A fitted model's guesses for known or invented materials (not first-principles results).

We ran ML-RPBE on the Tl$_3$U$_2$NpTe$_6$(100) surface (space group C2/m) and found that its hydrogen adsorption energy calculated with the RPBE functional is 0.68 eV. When the Mn$_3$TiN$_3$(001) surface (space group P2/m) is calculated with ML-r2SCAN, the ΔE_H* (r2SCAN) is -0.06 eV.